Compound & Symmetry & Method & Bulk modulus K [GPa] \\
\hline
YEr₂Zn₂Ir₄Pt₃ & Cmcm & ML-r2SCAN & 181 \\
ScZr₂C₃ & P-3m1 & ML-PBEsol & 208 \\
Nb₆NiRu₅ & C2/m & ML-r2SCAN & 239 \\
CdCo₄NiF₁₂ & P-31m & ML-r2SCAN+U & 106 \\
Y₃Cu₃Al₈ & C2/m & ML-r2SCAN & 94 \\
Hf2Ta2B2N3 & P-3m1 & ML-r2SCAN & 301 \\
Ta₄CN₃H₃ & P-6m2 & ML-r2SCAN & 263 \\
TaTiMnCd₃Hg₁₈ & Pmc2₁ & ML-r2SCAN & 49.0 \\
Li8ZrCd4 & I4/mmm & ML-r2SCAN & 32.3 \\
Ta₂PdAl₃ & R-3m & ML-r2SCAN+rVV10 & 186 \\
Sc₂Ta₅Mo₂S₁₇ & P6₃/m & ML-r2SCAN+rVV10 & 52 \\
Cu₆CrO₈ & C2/m & ML-r2SCAN+U & 142 \\